Calculated results with some random noise added

{"compound": "m-HfO2", "system": "N on O's site", "method": "approximate HSE06", "transition level above valence band (+2/-1) [eV]": 1.38}
{"compound": "wurtzite ZnO", "space_group": "P63mc", "system": "Sn on Zn's site next to a vacancy of O", "method": "approximate HSE06", "remark": "Sn_Zn–v_O(+4) may not be converged", "transition level above valence band (+4/+2) [eV]": -0.15}